C2 Gd1 O6 Tl1 (space group C2/c, No. 15) / ML-HSE / electronic permittivity 3.1